Estimated by a model fitted to DFT

Pm-3m ZrIr3(100) on P-6m2 MoC(10-11); estimated r2SCAN+rVV10; work of separation W_sep: 4.91 J m-2
Ni(001) coating on SrO(110) (rock salt structure); estimated r2SCAN+rVV10 (remark: this method failed a lab check: a work of adhesion's change between two substrates); work of separation W_sep: 1.75 J m-2
Hf(10-11) (P6_3/mmc) grown on BiCuS2(001) (Pnma); estimated r2SCAN+rVV10 (remark: this method failed a lab check: work of separation); work of separation W_sep: 3.29 J m-2
ZrN(100) (Fm-3m) grown on Zr(10-11) (P6_3/mmc); estimated r2SCAN+rVV10; work of separation W_sep: 3.11 J m-2
Hf(10-10) (P6_3/mmc) grown on AlN(11-20) (P6_3mc); estimated r2SCAN+rVV10 (remark: this method failed a lab check: work of separation); work of separation W_sep: 2.6 J m-2
ScAl3(110) (Pm-3m) grown on TlF(100) (Pbcm); estimated r2SCAN+rVV10 (remark: this method failed a lab check: work of separation); work of separation W_sep: 0.73 J m-2
Pnma Co2Si(001) on Im-3m Cr(100); estimated r2SCAN+rVV10; work of separation W_sep: 3.88 J m-2
NiAs(10-10) (P6_3/mmc) grown on NbRuSb(110) (F-43m); estimated r2SCAN+rVV10 (remark: this method failed a lab check: work of separation); work of separation W_sep: 2.15 J m-2